Crystal, Theory, Remark, Predicted band gap (tail states included) [eV]
amorphous Ho79Si21 oxide, ML-DFT-HSE06, a learned potential made the glass, 5.11